Machine-learning estimates for possibly hypothetical materials:

| compound | symmetry | system | method | remark | E_form (EF at midgap) [eV] |
|---|---|---|---|---|---|
| Cd1 Mg1 Se1 Te1 | R3m | point defect Co_Mg, in the growth environment that most promotes this defect | ML-r2SCAN+rVV10 with HSE06 band edges | further charges may be stable | 0.45 |